ML-DFT-r2SCAN predicts that the Mo-Ag-Ga compound Mo5Ag2Ga (I4/mmm) has an opaque-surface solar absorptance α_sol of 37.5 %.
ML-DFT-r2SCAN gives the zirconium nickel telluride Zr2Ni2Te3 (C2/m) an opaque-surface solar absorptance α_sol of 55.1 %.
ML-DFT-r2SCAN gives Mg3Cu2Ga4 (C2/m) an opaque-surface solar absorptance α_sol of 29.2 %.
ML-DFT-r2SCAN gives the Mn-Hf-Cu compound MnHfCu3 (Cmcm) an opaque-surface solar absorptance α_sol of 40.2 %.
ML-DFT-r2SCAN gives the Sc-Cr compound Sc6Cr5 (Immm) an opaque-surface solar absorptance α_sol of 48.7 %.
ML-DFT-r2SCAN predicts that the Nb-Pd-Zn compound Nb2Pd9Zn (Cccm) has an opaque-surface solar absorptance α_sol of 38.4 %.
ML-DFT-r2SCAN predicts that SiFeZn (I4mm) has an opaque-surface solar absorptance α_sol of 48.5 %.
ML-DFT-r2SCAN gives Ge2LaSe4 (Cmmm) an opaque-surface solar absorptance α_sol of 62.1 %.
ML-DFT-r2SCAN predicts that Ti5CrMn4 (P4/mmm) has an opaque-surface solar absorptance α_sol of 43.5 %.
ML-DFT-r2SCAN gives the yttrium sulfide Y4S7 (I-42m) an opaque-surface solar absorptance α_sol of 63.9 %.
ML-DFT-r2SCAN predicts that the Hf-Co-Ni-Cu compound HfCoNiCu (Pmmm) has an opaque-surface solar absorptance α_sol of 40.6 %.
ML-DFT-r2SCAN gives YLa4Cu5 (Cmmm) an opaque-surface solar absorptance α_sol of 40.2 %.
ML-DFT-r2SCAN gives the silver antimonide AgSb2 (I4/mcm) an opaque-surface solar absorptance α_sol of 25.6 %.
ML-DFT-r2SCAN gives P3SSr8Te3 (R-3m) an opaque-surface solar absorptance α_sol of 79.8 %.
ML-DFT-r2SCAN gives Sr3Ca3Sn10 (Cmcm) an opaque-surface solar absorptance α_sol of 40.9 %.
ML-DFT-r2SCAN predicts that Ca2PdZn6 (P-3m1) has an opaque-surface solar absorptance α_sol of 23.1 %.